Properties predicted by machine learning for materials that may not exist:

When Cs<sub>2</sub>PSe<sub>3</sub> in No. 14 is calculated with ML-r²SCAN+rVV10, the Young's modulus is 16.8 GPa.

When Co<sub>8</sub>Zr<sub>3</sub>La in No. 160 is calculated with ML-r2SCAN, the Young's modulus is 143 GPa.

When Ge<sub>4</sub>B<sub>4</sub>As<sub>3</sub>PN<sub>16</sub> in No. 147 is calculated with ML-r2SCAN, the Young's modulus is 102 GPa.

We ran ML-r2SCAN on Be<sub>6</sub>Tc<sub>3</sub>Fe<sub>8</sub>Y<sub>2</sub> in No. 166 and found that its Young's modulus is 183 GPa.